HfGe2O6 (P321, No. 150) was studied in ML-r²SCAN+rVV10, where its G equals 92 GPa.
Within ML-DFT-HSE06, CdAgAuF6 (C2, No. 5) is found to have a predicted energy band gap of 1.58 eV.
Within ML-DFT-HSE06, the (001) surface of FrHSi2O5 (Pnma, No. 62) (from the bulk band edges) is found to have an ionization potential of 6.81 eV.
Within ML-r²SCAN+rVV10, C4H14I6N8S2Si (P-1, No. 2) is found to have a hole effective mass of 3.20 m₀.
the phosphorene monolayer/Ir(110) interface was studied in ML-r²SCAN+rVV10, where its ideal work of separation (unrelaxed) equals 5.05 J m⁻².
Within ML-r²SCAN+rVV10, C3H12Ga2S2Se7 (P2_1, No. 4) is found to have a hole effective mass of 3.5 m₀.
Within ML-DFT-r2SCAN, Pd3Rh12Au (P4/mmm, No. 123) is found to have a plasma energy ħω_p of 6.23 eV.
Within ML-r²SCAN+rVV10, CsUNbO6 (P2_1/c, No. 14) is found to have a G of 21.5 GPa.
Within ML-DD-r²SCANH with spin-orbit coupling, K2NdGd3Nb2O12 (C2/c) (remark: 4f levels left out) is found to have a predicted energy band gap of 5.85 eV.
CoP2O6 (P-31m, No. 162) was studied in ML-r²SCAN+U, where its hole effective mass equals 6.4 m₀.
Within ML-r²SCAN+U, Ca3Mn2O7 (F222, No. 22) (at 300 kelvin) is found to have a lattice thermal conductivity without isotope scattering of 3.7 W/m-K.
Within ML-DFT-HSE06, Dy3CoAlS7 (P6_3, No. 173) (remark: 4f levels left out) is found to have a predicted energy band gap of 2.10 eV.
amorphous 86.4SiO2·13.6Ta2O5 was studied in ML-DFT-r2SCAN (remark: a learned potential made the glass), where its formation energy per atom equals -2.93 eV atom⁻¹.
Within ML-DFT-r2SCAN, the interface between TiSi2 and SiGe(001) is found to have a specific interfacial energy of 1.52 J m⁻².
Hg3Se2F2 (I2_13, No. 199) was studied in ML-DFT-r2SCAN, where its static dielectric constant equals 21.4.
Within ML-DFT-HSE06, Na7NbTe3Pd3O21 (P-31c, No. 163) is found to have a predicted energy band gap of 3.50 eV.
Within ML-DFT-r2SCAN, Nb and Na on each other's sites in Na3NbO4 (P2/c, No. 13) (charge: 0) is found to have a site-exchange energy for two neighboring atoms of 3.14 eV.
Within ML-r²SCAN+rVV10, Al4Zn4Cd2HgTe13 (Pc, No. 7) is found to have a predicted energy band gap of 1.71 eV.
CaMg11ScZnMo26 (Cm, No. 8) was studied in ML-DFT-r2SCAN, where its predicted energy band gap equals 0.00 eV.
Within ML-RPBE, the (101) surface of Zn3Fe2MoRu6 (P-4m2, No. 115) is found to have an E_ads(C) from RPBE of 1.35 eV.
Within ML-r²SCAN+rVV10, the GaS monolayer/TiN(110) interface is found to have an ideal work of separation (unrelaxed) of 1.87 J m⁻².
Within ML-r²SCAN with HSE06's shift, amorphous W15As13Sb41Se31 (remark: a learned potential made the glass; this method failed a lab check) is found to have a predicted Tauc optical gap of 0.84 eV.
Within ML-r²SCAN+rVV10 with HSE06 band edges, a TiCoSb(100)/AgInTe2(001) heterostructure is found to have a VBO (film relative to the substrate) of -0.45 eV.
crystalline Ti3Nb on amorphous ZrO2 was studied in ML-DFT-r2SCAN (remark: a learned potential made the glass; this method failed a lab check), where its effective gate work function φm,eff equals 3.60 eV.
Within ML-DFT-r2SCAN, the (0001) surface of Co6Ir (P-3m1, No. 164) is found to have a work function of 5.08 eV.
Ag2CdF6 (P4_2/mnm, No. 136) was studied in ML-DFT-r2SCAN, where its average electron effective mass equals 4.5 m₀.
Within ML-r²SCAN+rVV10, amorphous Al36Si14Se50 (remark: a learned potential made the glass) is found to have a formation energy per atom of -0.69 eV atom⁻¹.
Within ML-r²SCAN+rVV10, amorphous Si86Co14 oxide (remark: a learned potential made the glass) is found to have a formation energy per atom of -2.86 eV atom⁻¹.
Within ML-r²SCAN+rVV10 with HSE06 band edges, CrN(100) with a Sn(100) overlayer (remark: this method failed a lab check) is found to have an Ec − EF at the interface of 0.56 eV.
Ru2Si on 4H-SiC(000-1) was studied in ML-r²SCAN with HSE06 band edges (remark: this method failed a lab check), where its Ec − EF at the interface equals 1.28 eV.
Within ML-DFT-r2SCAN, Lu2MnFe18H5 (Pnma, No. 62) is found to have a compression modulus of 134 GPa.
Within ML-DFT-r2SCAN, CsZnSb (P4/nmm, No. 129) (temperature: 300) is found to have a mean κ_lat at 300 K with no phonon–isotope scattering (r2SCAN phonon BTE) of 1.23 W/m-K.